Estimates for ideal, clean interfaces

| formula | theory | remark | work of separation W_sep [J m⁻²] |
|---|---|---|---|
| Ti2Se (110) on a PtTe2 (0001) substrate | ML-predicted r2SCAN+rVV10 | - | 1.95 |
| SrSn (010) on a La3TaO7 (110) substrate | ML-predicted r2SCAN+rVV10 | this method failed a lab check: work of separation | 0.97 |
| Co3O4 (100) on a Cu2CdGeSe4 (001) substrate | ML-predicted r2SCAN+rVV10 | - | 1.45 |
| Cu3VSe4 (110) on an AlF3 (10-14) substrate | ML-predicted r2SCAN+rVV10 | - | 0.53 |
| Pd (110) on an YP (100) substrate | ML-predicted r2SCAN+rVV10 | - | 3.12 |
| Li (100) on an Yb3Si5 (10-11) substrate | ML-predicted r2SCAN+rVV10 | - | 1.7 |
| Fm-3m Fe3Al(110) on F-43m BAs(110) | ML-predicted r2SCAN+rVV10 | this method failed a lab check: work of separation | 2.46 |
| TiC (100) on a TcP3 (100) substrate | ML-predicted r2SCAN+rVV10 | this method failed a lab check: work of separation | 1.73 |
| Fe (111) on a Mo3Ga (100) substrate | ML-predicted r2SCAN+rVV10 | - | 4.67 |
| Ti5Al2C3 (0001) on a CaMg2Bi2 (0001) substrate | ML-predicted r2SCAN+rVV10 | this method failed a lab check: work of separation | 2.23 |
| TaS2 (0001) on a Rb2O (111) substrate | ML-predicted r2SCAN+rVV10 | this method failed a lab check: work of separation | 0.7 |
| Hf(0001) on B-ended MgB2(10−14) (aluminium diboride structure) | ML-predicted r2SCAN+rVV10 | this method has passed no lab check, and failed one on pairs that react | 3.52 |
| VB (010) on a hexagonal CdSe (10-10) substrate | ML-predicted r2SCAN+rVV10 | this method failed a lab check: work of separation | 1.74 |
| CuInO2 (01-12) on an YInO3 (10-10) substrate | ML-predicted r2SCAN+rVV10 | - | 1.16 |
| AgMg (110)/β-gallia-type Al2O3 (100) interface | ML-predicted r2SCAN+rVV10 | this method failed a lab check: a work of adhesion's change between two substrates | 0.54 |
| BaNb4O6 (100) on an Al (100) substrate | ML-predicted r2SCAN+rVV10 | - | 2.07 |
| Hf (0001)/VSi-terminated V3Si (001) interface | ML-predicted r2SCAN+rVV10 | this method has passed no lab check, and failed one on pairs that react | 4.29 |
| Nb2Se (001) on a Pt (100) substrate | ML-predicted r2SCAN+rVV10 | - | 2.8 |
| BaAgP (10-12) on an InPS4 (100) substrate | ML-predicted r2SCAN+rVV10 | - | 0.9 |
| Zn2PN3 (100) on a GdAlO3 (100) substrate | ML-predicted r2SCAN+rVV10 | - | 1.19 |
| Bi2Ir2O7 (111) on a Ge2Sb2Te5 (0001) substrate | ML-predicted r2SCAN+rVV10 | this method failed a lab check: work of separation | 0.84 |
| K2PtCl4 (111) on a MgCN2 (01-12) substrate | ML-predicted r2SCAN+rVV10 | - | 0.34 |
| Hf3Al3C5 (0001) on a La2Pd2O5 (110) substrate | ML-predicted r2SCAN+rVV10 | this method failed a lab check: work of separation | 2.94 |
| MgSe (100) on a BaZrN2 (001) substrate | ML-predicted r2SCAN+rVV10 | - | 0.62 |